Properties predicted by machine learning for possibly hypothetical materials (not calculations).

Y4FeSi9Ge3Ru3 in P31m | ML-r²SCAN | estimated band-gap energy: 0.00 eV
Ag2SrSiS4 in Pc | ML-r²SCAN | optical permittivity ε_opt: 5.47
film of RuO2(100) on CoAsS(010), coincidence cell 3 | ML-r2SCAN+rVV10 (remark: this method failed a lab check) | work per unit area to separate the interface into two free surfaces: 1.17 J/m^2
Li3Ge13BC6N6O8 in P-1, (100) face | ML-r²SCAN | VBM depth below vacuum: 5.50 eV
Mg3Ni on amorphous SiO2 | ML-r²SCAN (remark: a learned potential made the glass) | work of adhesion W_ad for rigid separation: 1.07 J/m^2
AlxGa1−xAs (x = 0.3125)/Si1−xGex (x = 0.1875) on a (001) Al0.75Ga0.25As substrate | ML-HSE06 + SOC (remark: this method failed a lab check) | conduction-band edge of Si0.8125Ge0.1875 above that of Al0.3125Ga0.6875As: -0.69 eV
AsV3O10 in P-4m2 | ML-HSE06 | optical permittivity ε_opt: 4.57
BiAcTe3 in P2/m, (001) face | ML-r2SCAN+rVV10 | VBM depth below vacuum: 5.63 eV